Crystal, Symmetry, Functional, Remark, Predicted band gap Eg [eV]
orthorhombic Cu₂Hf₂O₅, "Immm, #71", ML-r2SCAN meta-GGA, -, 1.2
tetragonal Sr₈GeBi₅, "I4̄, #82", ML-r2SCAN+rVV10, -, 0.0
orthorhombic LiMg₆Al₆Ag₅, "Immm, #71", ML-r2SCAN meta-GGA, -, 0.0
monoclinic Co₂SnIr₂O₈, "P2/m, #10", ML-r2SCAN+U, -, 0.0
orthorhombic Zn₂Ga₂NbN₅, "Pna2₁, #33", ML-r2SCAN meta-GGA, -, 2.6
monoclinic KSc₂Mg₄, "P2/m, #10", ML-r2SCAN meta-GGA, -, 0.0
rhombohedral Y₄Mg₃B, "R3̄m, #166", ML-r2SCAN meta-GGA, -, 0.0
hexagonal NbCrSi, "P6̄2m, #189", ML-r2SCAN meta-GGA, -, 0.0
La5SiI4, I4/m, ML-r2SCAN+rVV10, -, 0.0
tetragonal TeTi₂Al₅, "I4/mmm, #139", ML-r2SCAN meta-GGA, -, 0.0
Er5CoPt6, P212121, ML-r2SCAN meta-GGA, 4f levels left out, 0.0
tetragonal Mn₄Ge, "P4/mnc, #128", ML-DFT (PBEsol), -, 0.0
trigonal Mg₆Al₁₂Ga₂Si₉Sb, "P3m1, #156", ML-r2SCAN meta-GGA, -, 0.0
monoclinic Ba₂CdPuO₆, "C2/m, #12", ML-r2SCAN+U, -, 1.4
Ra10Cu3Pb3, Pmma, ML-r2SCAN meta-GGA, -, 0.0
monoclinic InTa₃N₆, "C2/m, #12", ML-r2SCAN meta-GGA, -, 1.3
monoclinic Hf₁₀Ta₂Be₄MgSi₈Te₄, "C2/m, #12", ML-r2SCAN+rVV10, -, 0.0
trigonal Ag₇Au₁₁Al₂, "P3̄m1, #164", ML-r2SCAN meta-GGA, -, 0.0
tetragonal Zr₄TaN₅, "P4̄m2, #115", ML-DFT (PBEsol), -, 0.0
tetragonal Pd₄NiZn₁₅, "P4/mmm, #123", ML-r2SCAN meta-GGA, -, 0.0
La8Be3Zn4Co4C, Cmc21, ML-r2SCAN meta-GGA, -, 0.0
K4MgP14, P1, ML-r2SCAN meta-GGA, -, 2.4
Fe2CuB8H16I5O4, P-1, ML-r2SCAN+rVV10, -, 1.2
monoclinic Y₃GaTe, "P2₁/m, #11", ML-r2SCAN+rVV10, -, 0.0